Estimated by a model fitted to DFT

ML-predicted HSE06 gives Na on Hf's site next to S on O's site in HfO2 (space group Pca21) (remark: shallow levels aren't counted) a (−3/−1) defect level above the top of the valence band of 2.84 eV.
ML-predicted HSE06 gives the Cl–Li complex (Cl_O–Li_Al) in α-aluminum oxide (remark: shallow levels aren't counted) a (−1/0) defect level above the top of the valence band of 1.36 eV.
ML-HSE06 predicts that the As–N complex (As_O–N_O) in magnesium oxide (MgO) (space group No. 225) (remark: shallow levels aren't counted) has a (0/+1) defect level above the top of the valence band of 2.47 eV.
ML-predicted HSE06 gives the Te–vacancy complex (Te_O–Va_Zn) in IGZO (InGaZnO4) (space group No. 10) (ordered alloy structure) (remark: shallow levels aren't counted) a (0/+2) defect level above the top of the valence band of 1.63 eV.
surrogate HSE06 predicts that the Be–Ca complex (Be_In–Ca_In) in zinc blende indium phosphide (space group No. 216) (remark: shallow levels aren't counted) has a (−2/0) defect level above the top of the valence band of 0.24 eV.
ML-estimated HSE06 gives the Zn–N complex (Zn_Zr–N_i) in monoclinic zirconium dioxide (remark: shallow levels aren't counted) a (+3/+4) defect level above the top of the valence band of 0.1 eV.
surrogate HSE06 predicts that the O–S complex (O_C–S_Si) in 4H-silicon carbide (remark: shallow levels aren't counted) has a (0/+1) defect level above the top of the valence band of 2.38 eV.
ML-estimated HSE06 gives Sr on Si's site next to a vacancy of O in alpha-quartz SiO2 (space group P3221) (remark: shallow levels aren't counted) a (−1/0) defect level above the top of the valence band of 4.75 eV.
ML-estimated HSE06 predicts that the C–Zr complex (C_O–Zr_Sc) in cubic scandia (space group No. 206) (remark: shallow levels aren't counted) has a (+3/+5) defect level above the top of the valence band of 2.42 eV.
surrogate HSE06 predicts that the Al–F complex (Al_Si–F_i) in zircon-type hafnium silicate (remark: shallow levels aren't counted) has a (−2/−1) defect level above the top of the valence band of 2.22 eV.
ML-estimated HSE06 gives a defect pair of a substitutional Pt dopant and a substitutional vanadium dopant in diamond cubic silicon (remark: shallow levels aren't counted) a (−1/0) defect level above the top of the valence band of 0.78 eV.
ML-predicted HSE06 gives I on N's site next to Mn on Al's site in wurtzite AlN (space group P63mc) (remark: shallow levels aren't counted) a (0/+1) defect level above the top of the valence band of 4.71 eV.
ML-predicted HSE06 gives the Ba–Be complex (Ba_Zn–Be_Zn) in zincite (zinc oxide) (remark: shallow levels aren't counted) a (0/+1) defect level above the top of the valence band of 0.32 eV.
ML-predicted HSE06 gives the Nb–O complex (Nb_Cd–O_i) in zinc blende cadmium telluride (remark: shallow levels aren't counted) a (0/+1) defect level above the top of the valence band of 1.42 eV.
ML-HSE06 gives the Ti–N complex (Ti_Y–N_i) in C-type yttria (remark: shallow levels aren't counted) a (0/+1) defect level above the top of the valence band of 2.29 eV.
ML-HSE06 predicts that the Al–Li complex (Al_B–Li_B) in c-boron nitride (remark: shallow levels aren't counted) has a (−1/0) defect level above the top of the valence band of 1.28 eV.